Estimates for ideal, clean interfaces

Task: estimate the estimated r2SCAN+rVV10 result for Pm-3m CoGa(111) on Pm-3m TbZn(110).
Answer: work of separation 3.55 J/m²

Q: What does estimated r2SCAN+rVV10 give for Mo3Al2C(100) on molybdenum(100)?
A: The work of separation is 5.93 J/m².

Q: What does estimated r2SCAN+rVV10 give for Fd-3m Si(111) on R-3m NaErS2(0001)?
A: The work of separation is 0.8 J/m².

Task: estimate the estimated r2SCAN+rVV10 result for a CuAu(101) coating on Nb-terminated niobium diboride (0001) (remark: this method has passed no lab check, and failed one on pairs that react).
Answer: work of separation 4.02 J/m²

Task: estimate the estimated r2SCAN+rVV10 result for zinc diphosphide (001) on gallium phosphide (110).
Answer: work of separation 0.61 J/m²

Task: estimate the estimated r2SCAN+rVV10 result for Sr3Sn2O7(100) on Bi2In4S9(001).
Answer: work of separation 0.66 J/m²

Q: What does estimated r2SCAN+rVV10 give for terbium vanadate (100) on cesium oxide (0001)?
A: The work of separation is 0.45 J/m².

Q: What does estimated r2SCAN+rVV10 give for I4/mmm TaNi2(001) on P63/mmc Ru(10-11)?
A: The work of separation is 4.89 J/m².

Task: estimate the estimated r2SCAN+rVV10 result for lithium bromide (100) on rhombohedral lanthanum aluminate (01-12).
Answer: work of separation 0.79 J/m²

Task: estimate the estimated r2SCAN+rVV10 result for Fm-3m Ag(100) on F-43m CdS(100) (remark: this method failed a lab check: work of separation).
Answer: work of separation 0.99 J/m²

Q: What does estimated r2SCAN+rVV10 give for YbIn(111) on lithium cyanamide (101) (remark: this method failed a lab check: work of separation)?
A: The work of separation is 0.68 J/m².

Q: What does estimated r2SCAN+rVV10 give for a rhenium(0001) coating on vanadium pentoxide (001) (remark: this method failed a lab check: a work of adhesion's change between two substrates)?
A: The work of separation is 1.5 J/m².